Calculated results with some random noise added

ordered Hf$_{0.5}$Zr$_{0.5}$O$_2$ [Pc], Al substituting for Zr paired with Ga substituting for Hf, ordered arrangement of the alloy atoms by approximate HSE06 (remark: some electrons of Al_Zr–Ga_Hf(-4) may be the host's own; the host may rearrange around Al_Zr–Ga_Hf(-4)) → (-2/-4) charge transition level above the VBM 5.47 eV
monoclinic zirconium(IV) oxide, Cl substituting for O paired with an O self-interstitial by approximate HSE06 (remark: Cl_O–O_i(+5) has rearranged away from the named sites; the host may rearrange around Cl_O–O_i(+5); Cl_O–O_i(+5) may not be converged; Cl_O–O_i(+3) has rearranged away from the named sites) → (+5/+3) charge transition level above the VBM 0.43 eV
monoclinic hafnium(IV) oxide, W substituting for Hf paired with an O self-interstitial by approximate HSE06 (remark: the host may rearrange around W_Hf–O_i(-3); the host may rearrange around W_Hf–O_i(-4)) → (-3/-4) charge transition level above the VBM 5.77 eV
4H-carborundum, N substituting for C paired with O substituting for C by approximate HSE06 → (+1/-1) charge transition level above the VBM 2.53 eV
alpha-quartz silicon(IV) oxide, Hf substituting for Si paired with Sn substituting for Si by approximate HSE06 (remark: the host may rearrange around Hf_Si–Sn_Si(-1)) → (0/-1) charge transition level above the VBM 6.11 eV
gallium mononitride (GaN), As substituting for N paired with C substituting for N by approximate HSE06 → (+1/0) charge transition level above the VBM 1.03 eV
cubic scandium sesquioxide [Ia$\bar{3}$], Al substituting for Sc paired with N substituting for O by approximate HSE06 (remark: the host may rearrange around Al_Sc–N_O(+3)) → (+4/+3) charge transition level above the VBM 0.93 eV
wurtzite AlN [P63mc], Hf on Al's site next to Hf on Al's site by approximate HSE06 → (+2/+1) charge transition level above the VBM 4.18 eV
β-gallium sesquioxide [C2/m], Fe substituting for Ga paired with In substituting for Ga by approximate HSE06 → (+1/0) charge transition level above the VBM -0.51 eV
elemental silicon (Si), substitutional Te impurity paired with a substitutional Te impurity by approximate HSE06 → (+1/0) charge transition level above the VBM 1.34 eV
corundum (aluminum(III) oxide), Ti substituting for Al paired with Zn substituting for Al by approximate HSE06 → (0/-1) charge transition level above the VBM 4.49 eV
α-beryllium monoxide, O vacancy defect by approximate HSE06 → (+2/+1) charge transition level above the VBM 4.19 eV